Estimated by a model fitted to DFT

formula & space group & case & functional & remark & result \\
\hline
monoclinic HfO2 & P21/c & Si on Hf's site next to interstitial C & ML-predicted HSE06 & shallow levels aren't counted & depth of the -2/-3 level below the CBM 0.37 eV \\
4H-SiC & P63mc & nearest-neighbor pair of an extra, interstitial nickel atom and zinc in place of one silicon atom & ML-HSE06 & - & binding energy at E_F = the valence band's top 1.31 eV \\